## melt-quenched amorphous Si0.57Ti0.25La0.18O0.95N0.64
ML-r2SCAN results
remark: a learned potential made the glass
predicted band gap including tail states: 2.2 eV

## amorphous Ti1O1.22N0.52 on 4H-SiC
ML-r2SCAN with hybrid band edges results
remark: a learned potential made the glass; this method failed a lab check
conduction band offset (insulator relative to the semiconductor): -0.9 eV

## (001) OsPt5As surface (P4/mmm)
ML-r2SCAN results
workfunction: 5.3 eV

## alpha-trilithium borate, Mg_{Li}, growth conditions giving the lowest defect formation energy
ML-r2SCAN with HSE06 band edges results
remark: further charges may be stable
defect formation energy at mid-gap: 0.2 eV

## Ba5NaIn6 (Immm)
ML-r2SCAN results
ΔEf: -0.5 eV per atom

## amorphous Ni77B16Zr7
ML-r2SCAN results
remark: a learned potential made the glass
material density: 8.4 g/cm3

## melt-quenched amorphous Se46Ga32Ge22
ML-HSE06 results
remark: a learned potential made the glass
predicted E_gap (excl. tail states): 2.1 eV

## CrTlGeCl6 (P312)
ML-HSE06 results
predicted electronic band gap: 2.6 eV

## Hg4ZnAs2Cl4 (I-4)
ML-r2SCAN+rVV10 results
shear modulus: 7 GPa

## film of BN(0001) (P63/mmc) on AlInP2(112) (P-4m2) [zincblende (110)], lattice match 2
ML-r2SCAN+rVV10 with HSE06 band edges results
VBO (film relative to the substrate): -1.1 eV

## PbSe(111) (Fm-3m) grown on Cu2ZnGeSe4(101) (I-42m)
ML-r2SCAN+rVV10 results
remark: this method failed a lab check
ideal work of separation (W_sep): 0.5 J m⁻²

## Pd(111) bonded to ZrC(001)
ML-r2SCAN+rVV10 results
remark: this method failed a lab check
separation work: 3.2 J m⁻²

## Y3SnN4 (Pm-3m)
ML-PBEsol results
incompressibility: 165 GPa

## melt-quenched amorphous ZrO2-B2O3-HfO2-Al2O3 (29.9 mol% HfO2, 15.6 mol% B2O3 and 14.3 mol% Al2O3, balance ZrO2)
ML-r2SCAN with HSE06's shift results
remark: a learned potential made the glass; this method failed a lab check
predicted Tauc band gap: 5.4 eV

## PtAl2 (platinum dialuminide) (Fm-3m)
ML-r2SCAN+rVV10 results
shear modulus: 44 GPa

## Sr2Ca6RhAg (Fm-3m)
ML-PBEsol results
electrical resistivity at 300 K: 19 uOhm cm

## K2ZrP2O8 (P-3), O_{i}
an ML model of the study of a defect (r2SCAN, against HSE06's band edges) results
remark: further charges may be stable
defect formation enthalpy at mid-gap EF under the growth conditions most favourable to the defect: 2.6 eV

## (112) AgNaF4 surface (I4/mcm), from the bulk band edges
ML-r2SCAN results
ionisation energy: 9.3 eV

## film of crystalline Au3Ta on ZrO2
ML-r2SCAN results
remark: a learned potential made the glass
W_sep (unrelaxed): 2.3 J m⁻²

## TiN(001) bonded to Mo-terminated MoB2(0001)
ML-r2SCAN+rVV10 results
remark: this method failed a lab check
separation work: 3.0 J m⁻²

## LuNiSb(100) (F-43m) grown on MoO2(10-1) (P21/c), lattice match 2
ML-r2SCAN+rVV10 results
remark: this method failed a lab check
ideal work of separation (W_sep): 1.9 J m⁻²

## film of crystalline NbPbN2 on Al2O3, interfacial oxygen 7 nm⁻²
ML-r2SCAN results
remark: a learned potential made the glass; this method failed a lab check
effective work function of the metal on the dielectric: 5.4 eV

## Ta2CAs (P63/mmc), (0001) surface
an ML model of the study of adsorption in HSE06+D4 (starting from r2SCAN's structures) results
O adsorption energy (HSE06+D4): -1.8 eV

## La3Ga2Al18 (Fd-3m), Al and La on each other's sites, charge: 0
ML-r2SCAN results
total energy change on exchanging the positions of two nearby atoms: 1.8 eV